These calculated values have been blurred a little, so none is exact

approximate HSE06 hybrid DFT run on MgO, (Li_Mg–V_Mg) defect complex finished: E_CBM - E(0/-1) = 5.54 eV
approximate r2SCAN meta-GGA run on monoclinic HfO2, migration of the K interstitial, 1+ charge state finished: migration barrier height along [0 1 0] = 2.48 eV
approximate HSE06 hybrid DFT run on rutile GeO2, migration of the Cu interstitial, 2+ charge state, unpaired electrons: 1 finished: migration barrier height along [0 0 1] = 0.51 eV
approximate HSE06 hybrid DFT run on alpha-Al2O3 (R-3c), Si on Al's site next to a vacancy of O (remark: Si_Al–v_O can rearrange into a lower defect) finished: E(+2/+1) - E_VBM = 3.04 eV
approximate r2SCAN meta-GGA run on ordered zinc blende SiGe, migration of the Co interstitial, neutral charge state, unpaired electrons: 1 (remark: The lowest form's or the saddle's largest moves, in the smaller cell and then in HSE06, add up to over 0.8 Å, so HSE06's value is less sure; In HSE06 the form with 3 unpaired electrons is 0.11 eV lower, and its own barrier is 0.89 eV) finished: barrier to long-range migration in three dimensions = 0.33 eV
approximate HSE06 hybrid DFT run on Si, point defect Mn_i finished: E_CBM - E(+2/+1) = 0.85 eV
approximate HSE06 hybrid DFT run on tetragonal rutile SnO2, (Nb_Sn–Sb_Sn) defect complex finished: E(+2/+1) - E_VBM = 2.7 eV
approximate HSE06 hybrid DFT run on HfZrO4 (Pc, #7), (Ga_Hf–Ta_Hf) defect complex, ordered alloy (remark: some electrons of Ga_Hf–Ta_Hf(-4) may be the host's own; some electrons of Ga_Hf–Ta_Hf(-5) may be the host's own; Ga_Hf–Ta_Hf(-5) may not be converged; the host may rearrange around Ga_Hf–Ta_Hf(-5); the host may rearrange around Ga_Hf–Ta_Hf(-4)) finished: E(-4/-5) - E_VBM = 5.72 eV
approximate r2SCAN meta-GGA run on orthorhombic YF3, migration of the Si interstitial, neutral charge state finished: migration barrier height along [0 1 0] = 0.82 eV
approximate HSE06 hybrid DFT run on zircon-type HfSiO4, (P_Si–P_Si) defect complex finished: E(0/-2) - E_VBM = 6.34 eV
approximate HSE06 hybrid DFT run on cubic Sc2O3 (Ia-3), Zr on Sc's site next to a vacancy of Sc (remark: the host may rearrange around Zr_Sc–v_Sc(+1)) finished: E(+1/-2) - E_VBM = 1.34 eV
approximate HSE06 hybrid DFT run on 4H-SiC (P63mc), vanadium (V, which isn't a vacancy) on Si's site next to a vacancy of Si (remark: vanadium_Si–v_Si can rearrange into a lower defect) finished: E(-1/-2) - E_VBM = 2.35 eV
approximate HSE06 hybrid DFT run on AlN, (S_N–V_Al) defect complex (remark: S_N–v_Al can rearrange into a lower defect) finished: E(-1/-2) - E_VBM = 2.42 eV
approximate r2SCAN meta-GGA run on Cu2O (Pn-3m), H migration by the interstitial mechanism, cuprite, charge +1 finished: barrier to long-range migration in three dimensions = 0.26 eV
approximate r2SCAN meta-GGA run on bulk 2H-MoS2, migration of the Sn interstitial, 2+ charge state (remark: r2SCAN's barrier changed by -0.30 eV from the smaller supercell to the larger, so it may not be converged in the cell's size) finished: migration barrier in the (0 0 1) plane = 1.14 eV
approximate HSE06 hybrid DFT run on beta-Si3N4, (Ge_Si–Mg_Si) defect complex (remark: Ge_Si–Mg_Si(-2) is lower with its parts further apart; Ge_Si–Mg_Si(-4) has rearranged away from the named sites; some electrons of Ge_Si–Mg_Si(-4) may be the host's own; Ge_Si–Mg_Si(-4) may not be converged) finished: E(-2/-4) - E_VBM = 5.17 eV
approximate HSE06 hybrid DFT run on alpha-quartz SiO2 (P3221, #154), (Al_Si–Na_i) defect complex (remark: the host may rearrange around Al_Si–Na_i(-2); some electrons of Al_Si–Na_i(-2) may be the host's own) finished: E(0/-2) - E_VBM = 7.29 eV
approximate HSE06 hybrid DFT run on C (Fd-3m), interstitial C finished: E(-1/-2) - E_VBM = 5.8 eV
approximate HSE06 hybrid DFT run on β-Ga2O3 (C2/m), Li on Ga's site next to S on O's site finished: association energy (positive means attraction) for Li_Ga′′ + S_O•• -> (Li_Ga-S_O)× = 2.04 eV
approximate HSE06 hybrid DFT run on Ge, (Al_Ge–Ga_Ge) defect complex (remark: Al_Ge–Ga_Ge(-1) may not be converged) finished: E(-1/-2) - E_VBM = -0.08 eV
approximate r2SCAN meta-GGA run on monoclinic ZrO2, migration of the F interstitial, 1+ charge state (remark: The r2SCAN search in 96 sites also met a path whose top is at only about 1.8 eV; The lowest form's or the saddle's largest moves, in the smaller cell and then in HSE06, add up to over 0.8 Å, so HSE06's value is less sure; At the highest saddle the closed shell isn't the lowest electronic state; If the spin changes on the way, to 2 unpaired electrons, the barrier in r2SCAN could be as low as 1.91 eV) finished: migration barrier in the (1 0 0) plane = 2.85 eV
approximate r2SCAN meta-GGA run on rhombohedral LaAlO3, migration of the Hf interstitial, 2+ charge state, unpaired electrons: 2 (remark: In HSE06 the form with 0 unpaired electrons is 0.05 eV lower, and its own barrier is 2.66 eV) finished: barrier to long-range migration in three dimensions = 2.06 eV
approximate HSE06 hybrid DFT run on cubic BAs (F-43m, #216), (Be_B–V_B) defect complex finished: association energy (positive means attraction) for E_F at the CBM = -0.49 eV
approximate HSE06 hybrid DFT run on bixbyite In2O3, (Al_In–Al_In) defect complex finished: association energy (positive means attraction) for Al_In× + Al_In× -> (Al_In-Al_In)× = -0.19 eV
approximate r2SCAN meta-GGA run on ordered zinc blende InGaAs2, migration of the Be interstitial, 2+ charge state finished: migration barrier in the (0 0 1) plane = 1.36 eV
approximate HSE06 hybrid DFT run on GaAs, (Cu_Ga–H_i) defect complex finished: association energy (positive means attraction) for Cu_Ga′′ + H_i• -> (Cu_Ga-H_i)′ = 1.07 eV
approximate HSE06 hybrid DFT run on cubic Y2O3 (Ia-3, #206), (Ca_Y–Hf_Y) defect complex (remark: at or just beyond a band edge in HSE06) finished: E_CBM - E(-1/-2) = -0.35 eV
approximate r2SCAN meta-GGA run on InP, migration of the Be interstitial, 2+ charge state finished: barrier to long-range migration in three dimensions = 0.47 eV